Machine-learning estimates, not calculations

## silicon, extra, interstitial Si atom paired with a Si_i interstitial
ML-HSE06 results
binding energy with pair and constituents neutral: 3.64 eV